These calculated values have been blurred a little, so none is exact

We ran approximate HSE06 on the Zr_Al-V_N complex in wurtzite AlN and found that its binding energy of the +2 complex is -0.1 eV.
We ran approximate HSE06 on La at a Hf site next to a Ta_Hf substitution in HfO2 (Pca21) and found that its binding energy (positive if they attract) (La_Hf(-1) + Ta_Hf(-2) → La_Hf–Ta_Hf(-3)) is 0.24 eV.
When the Cl_O-N_O pair in monoclinic ZrO2 is calculated with approximate HSE06 (remark: Cl_O–N_O(+6) may not be converged; the host may rearrange around Cl_O(+3)), the equilibrium binding energy at the host's own trapped hole's level is -0.54 eV.
We ran approximate HSE06 on N at an O site paired with a vacant Al site in alpha-Al2O3 (R-3c) (remark: N_O–v_Al can rearrange into a lower defect; v_Al can rearrange into a lower defect) and found that its pair binding energy (N_O(0) + v_Al(-3) → N_O–v_Al(-3)) is -0.44 eV.
We ran approximate HSE06 on the 1NN complex of the O monovacancy with one Mg atom in place of a host Zn atom in wurtzite ZnO and found that its complex binding energy with E_F at the valence band's top is -0.01 eV.
When a nearest-neighbor pair of a vacancy on the O site and C substituting for N in sinoite (Si2N2O) is calculated with approximate HSE06, the complex binding energy for total charge -1 is 0.07 eV.
We ran approximate HSE06 on the Hf vacancy directly beside W at a site normally held by Hf in Hf0.5Zr0.5O2 in hafnia's polar orthorhombic form, with Hf and Zr in alternate (001) planes (remark: some electrons of W_Hf–v_Hf(-7) may be the host's own; W_Hf–v_Hf(-7) may not be converged; W_Hf–v_Hf can rearrange into a lower defect; some electrons of W_Hf(-3) may be the host's own; v_Hf can rearrange into a lower defect; a level of W_Hf–v_Hf may be missing) and found that its fixed-charge binding energy (q = -7) is -1.04 eV.
When a nearest-neighbor pair of a missing Ga atom and Sc on the Ga site in wurtzite GaN is calculated with approximate HSE06 (remark: Sc_Ga–v_Ga can rearrange into a lower defect), the binding energy, neutral complex from neutral partners is 0.18 eV.
When a complex of aluminum on the gallium site and an extra, interstitial lithium atom in β-Ga2O3 is calculated with approximate HSE06, the pair binding energy for a Fermi level at the conduction band's bottom is 0.2 eV.